Estimated by a model fitted to DFT

| crystal | symmetry | case | functional | remark | result |
|---|---|---|---|---|---|
| theta-Al$_{2}$O$_{3}$ | - | Hf–Li complex ($\mathrm{Hf_{Al}}$–$\mathrm{Li_{Al}}$) | ML-predicted HSE06 | - | binding energy E$_{b}$ for p-type limit, E$_{F}$ = E$_{v}$ (isolated defects minus complex) -0.21 eV |
| HfO2 | Pca21 | C on O's site next to interstitial Co | ML-HSE06 | - | binding energy E$_{b}$ for ($\mathrm{C_{O}}$-$\mathrm{Co_{i}}$)[7+] formed from $\mathrm{C_{O}}$[6+] + $\mathrm{Co_{i}}$[+] (isolated defects minus complex) -0.83 eV |
| anatase TiO$_{2}$ | - | Mn–vacancy complex ($\mathrm{Mn_{Ti}}$–$\mathrm{V_{Ti}}$) | surrogate HSE06 | shallow levels aren't counted | (+/0) CTL above the VBM 1.41 eV |
| diamond cubic Si | - | Bi–Pd complex ($\mathrm{Bi_{Si}}$–$\mathrm{Pd_{Si}}$) | estimated HSE06 | - | binding energy E$_{b}$ for ($\mathrm{Bi_{Si}}$-$\mathrm{Pd_{Si}}$)[−] formed from $\mathrm{Bi_{Si}}$[0] + $\mathrm{Pd_{Si}}$[−] (isolated defects minus complex) 0.79 eV |
| rutile SnO$_{2}$ | - | C–Mn complex ($\mathrm{C_{Sn}}$–$\mathrm{Mn_{i}}$) | ML-HSE06 | - | binding energy E$_{b}$ for ($\mathrm{C_{Sn}}$-$\mathrm{Mn_{i}}$)[2+] formed from $\mathrm{C_{Sn}}$[0] + $\mathrm{Mn_{i}}$[2+] (isolated defects minus complex) 1.87 eV |
| ZrHfO$_{4}$ | Pc | C–Co complex ($\mathrm{C_{O}}$–$\mathrm{Co_{i}}$), modeled as an ordered alloy | surrogate HSE06 | shallow levels aren't counted | (8+/7+) CTL above the VBM 1.81 eV |
| CaF$_{2}$ | Fm-3m | C–H complex ($\mathrm{C_{Ca}}$–$\mathrm{H_{i}}$) | ML-estimated HSE06 | - | binding energy E$_{b}$ for ($\mathrm{C_{Ca}}$-$\mathrm{H_{i}}$)[4−] formed from $\mathrm{C_{Ca}}$[3−] + $\mathrm{H_{i}}$[−] (isolated defects minus complex) 1.7 eV |
| hafnon (HfSiO$_{4}$) | - | C–F complex ($\mathrm{C_{O}}$–$\mathrm{F_{i}}$) | estimated HSE06 | - | binding energy E$_{b}$ for neutral defects (isolated defects minus complex) 3.61 eV |
| wurtzite GaN | P63mc | O on N's site next to Sb on Ga's site | estimated HSE06 | - | binding energy E$_{b}$ for ($\mathrm{O_{N}}$-$\mathrm{Sb_{Ga}}$)[3+] formed from $\mathrm{O_{N}}$[+] + $\mathrm{Sb_{Ga}}$[2+] (isolated defects minus complex) -1.44 eV |
| β-Si$_{3}$N$_{4}$ | - | Na–Ti complex ($\mathrm{Na_{Si}}$–$\mathrm{Ti_{Si}}$) | ML-HSE06 | shallow levels aren't counted | (3−/4−) CTL above the VBM 5.4 eV |
| zinc-blende GaSb | F-43m | Cl–Cu complex ($\mathrm{Cl_{i}}$–$\mathrm{Cu_{i}}$) | estimated HSE06 | - | binding energy E$_{b}$ for ($\mathrm{Cl_{i}}$-$\mathrm{Cu_{i}}$)[2+] formed from $\mathrm{Cl_{i}}$[+] + $\mathrm{Cu_{i}}$[+] (isolated defects minus complex) 0 eV |
| α-quartz SiO2 | P3221 | Ge on Si's site next to Lu on Si's site | ML-estimated HSE06 | shallow levels aren't counted | (0/−) CTL below the CBM 5.76 eV |
| C | Fd-3m | Bi–S complex ($\mathrm{Bi_{C}}$–$\mathrm{S_{C}}$) | surrogate HSE06 | - | binding energy E$_{b}$ for ($\mathrm{Bi_{C}}$-$\mathrm{S_{C}}$)[2−] formed from $\mathrm{Bi_{C}}$[−] + $\mathrm{S_{C}}$[−] (isolated defects minus complex) 2.6 eV |
| 4H-SiC | P63mc | P on C's site next to Te on Si's site | ML-predicted HSE06 | shallow levels aren't counted | (3+/+) CTL above the VBM 1.54 eV |
| monoclinic Ga$_{2}$O$_{3}$ | - | Ba–Te complex ($\mathrm{Ba_{Ga}}$–$\mathrm{Te_{O}}$) | estimated HSE06 | - | binding energy E$_{b}$ for ($\mathrm{Ba_{Ga}}$-$\mathrm{Te_{O}}$)[4+] formed from $\mathrm{Ba_{Ga}}$[0] + $\mathrm{Te_{O}}$[4+] (isolated defects minus complex) 2.42 eV |
| cubic In$_{2}$O$_{3}$ | - | Si–Li complex ($\mathrm{Si_{O}}$–$\mathrm{Li_{i}}$) | ML-predicted HSE06 | - | binding energy E$_{b}$ for ($\mathrm{Si_{O}}$-$\mathrm{Li_{i}}$)[5+] formed from $\mathrm{Si_{O}}$[4+] + $\mathrm{Li_{i}}$[+] (isolated defects minus complex) -0.99 eV |
| YF3 | Pnma | Cd migration by the interstitial mechanism, orthorhombic, charge +2 | ML-predicted HSE06 | - | migration barrier 1.44 eV |
| h-BN | P6$_{3}$/mmc | Be–S complex ($\mathrm{Be_{B}}$–$\mathrm{S_{N}}$) | estimated HSE06 | - | binding energy E$_{b}$ for ($\mathrm{Be_{B}}$-$\mathrm{S_{N}}$)[+] formed from $\mathrm{Be_{B}}$[0] + $\mathrm{S_{N}}$[+] (isolated defects minus complex) 1.16 eV |
| monoclinic ZrO$_{2}$ | - | Mg–Ni complex ($\mathrm{Mg_{Zr}}$–$\mathrm{Ni_{i}}$) | estimated HSE06 | shallow levels aren't counted | (−/2−) CTL above the VBM 3.72 eV |
| GeO2 | P42/mnm | I migration by the vacancy mechanism, rutile, on O's site, paired with a vacancy of O, charge +1 | ML-r2SCAN | - | migration barrier 3.83 eV |
| α-Ge | - | Bi–Se complex ($\mathrm{Bi_{Ge}}$–$\mathrm{Se_{Ge}}$) | ML-predicted HSE06 | - | binding energy E$_{b}$ for p-type limit, E$_{F}$ = E$_{v}$ (isolated defects minus complex) -0.58 eV |
| zinc-blende GaAs | - | Li–Ti complex ($\mathrm{Li_{Ga}}$–$\mathrm{Ti_{Ga}}$) | ML-HSE06 | - | binding energy E$_{b}$ for ($\mathrm{Li_{Ga}}$-$\mathrm{Ti_{Ga}}$)[2−] formed from $\mathrm{Li_{Ga}}$[2−] + $\mathrm{Ti_{Ga}}$[0] (isolated defects minus complex) 0.1 eV |
| wurtzite AlN | P63mc | Hf on Al's site next to interstitial K | ML-HSE06 | - | binding energy E$_{b}$ for ($\mathrm{Hf_{Al}}$-$\mathrm{K_{i}}$)[+] formed from $\mathrm{Hf_{Al}}$[0] + $\mathrm{K_{i}}$[+] (isolated defects minus complex) 0.42 eV |
| BAs | F-43m | $\mathrm{Si_{i}}$ migration, zinc-blende, q=+4 | estimated r2SCAN | - | migration barrier 2.57 eV |
| zinc-blende InP | F-43m | Cl on P's site next to interstitial Cr | surrogate HSE06 | - | binding energy E$_{b}$ for ($\mathrm{Cl_{P}}$-$\mathrm{Cr_{i}}$)[0] formed from $\mathrm{Cl_{P}}$[0] + $\mathrm{Cr_{i}}$[0] (isolated defects minus complex) 0.63 eV |
| B1 MgO | - | B–Sb complex ($\mathrm{B_{Mg}}$–$\mathrm{Sb_{Mg}}$) | ML-estimated HSE06 | shallow levels aren't counted | (0/−) CTL above the VBM 5.91 eV |
| Ag | Fm-3m | As migration by the vacancy mechanism, fcc, on Ag's site, paired with a vacancy of Ag | surrogate r2SCAN | - | migration barrier 0.52 eV |
| ZrSiO$_{4}$ | I4$_{1}$/amd | F–Co complex ($\mathrm{F_{O}}$–$\mathrm{Co_{i}}$) | estimated HSE06 | - | binding energy E$_{b}$ for ($\mathrm{F_{O}}$-$\mathrm{Co_{i}}$)[3+] formed from $\mathrm{F_{O}}$[+] + $\mathrm{Co_{i}}$[2+] (isolated defects minus complex) -0.7 eV |
| CdTe | F-43m | N migration by the vacancy mechanism, zinc-blende, on Te's site, paired with a vacancy of Te, charge +1 | ML-r2SCAN | - | migration barrier 1.45 eV |
| ZnSe | F-43m | diffusion of Se-site S via Se vacancies, zinc-blende, q=0 | estimated r2SCAN | - | migration barrier 2.25 eV |
| zinc-blende SiGe | F-43m | Ag–Se complex ($\mathrm{Ag_{Ge}}$–$\mathrm{Se_{Ge}}$), modeled as an ordered alloy | ML-estimated HSE06 | - | binding energy E$_{b}$ for ($\mathrm{Ag_{Ge}}$-$\mathrm{Se_{Ge}}$)[0] formed from $\mathrm{Ag_{Ge}}$[−] + $\mathrm{Se_{Ge}}$[+] (isolated defects minus complex) 1.3 eV |
| hexagonal La2O3 | P-3m1 | Re on La's site next to a vacancy of O | ML-HSE06 | - | binding energy E$_{b}$ for n-type limit, E$_{F}$ = E$_{c}$ (isolated defects minus complex) 0.7 eV |